body-centered cubic V, isolated Ti solute atom | ML-DFT-r2SCAN | heat of solution ΔH_sol from the pure element: 0.4 eV